{"formula": "CeIr4Ga", "sg": "P-4, No. 81", "xc": "ML-DFT-r2SCAN", "estimated band gap [eV]": 0.00}
{"formula": "a-Si14As15Sb18Te30S23", "xc": "an ML model of a learned potential", "density [g/cm³]": 4.28}
{"formula": "BSiAs", "sg": "P3m1, No. 156", "case": "temperature: 300", "xc": "ML-DFT-r2SCAN", "mean lattice thermal conductivity with one isotope of each element at 300 K by the Boltzmann equation in r2SCAN [W/(m K)]": 172}
{"formula": "amorphous W78Ni22", "xc": "ML-DFT-r2SCAN", "remark": "a learned potential made the glass", "density [g/cm³]": 16.65}
{"formula": "Mo(111)/monolayer arsenene contact", "xc": "ML-r2SCAN+rVV10 with HSE06 band edges", "remark": "this method failed a lab check", "electron barrier [eV]": 1.10}
{"formula": "MoSi2–Ga2AsSb(110) interface", "xc": "ML-DFT-r2SCAN", "interface energy [J/m²]": 1.75}
{"formula": "CoAsTe", "sg": "Pmn21, No. 31", "case": "(010) surface plane", "xc": "ML-r2SCAN+rVV10", "work function [eV]": 4.88}
{"formula": "Ti2O3F2", "sg": "C2, No. 5", "case": "(001) surface plane, from the bulk band edges", "xc": "ML-DFT-HSE06", "ionization potential [eV]": 9.88}
{"formula": "amorphous Zn55In32Si9Ga4 oxide", "xc": "ML-r2SCAN+rVV10", "remark": "a learned potential made the glass", "formation energy [eV/atom]": -1.81}
{"formula": "Co3Al", "sg": "Fm-3m, No. 225", "case": "(331) surface plane", "xc": "ML-DFT-r2SCAN", "work function [eV]": 4.57}
{"formula": "Sb", "sg": "R-3m, No. 166", "case": "Cr as a dilute alloying solute", "xc": "ML-r2SCAN+rVV10", "heat of solution from its element [eV]": 1.01}
{"formula": "Co3(HPO4)(SeO3)2·H2O", "sg": "P-1", "case": "(120) surface, from the bulk band edges", "xc": "ML-DFT-r2SCAN", "ionization potential [eV]": 6.23}
{"formula": "CaIn2Se4", "sg": "I422, No. 97", "xc": "ML-r2SCAN+rVV10", "bulk modulus [GPa]": 36.6}
{"formula": "Nd3MnO7", "sg": "Amm2, No. 38", "xc": "ML-DFT-HSE06", "remark": "4f levels left out", "estimated band gap [eV]": 1.54}
{"formula": "a-(HfO2)0.74(BaO)0.26", "xc": "ML-DFT-r2SCAN", "remark": "a learned potential made the glass", "static dielectric constant": 16.7}
{"formula": "MnRhVSe4", "sg": "P1, No. 1", "xc": "ML-DFT-r2SCAN", "remark": "without LO-TO splitting", "top optical phonon [cm⁻¹]": 283}